Surrogate-model predictions

At the ML-predicted HSE06 level, Li replacing a Hf atom next to an Y_Hf substitution in monoclinic HfO2 shows a binding energy, neutral complex from neutral partners of 1.2 eV.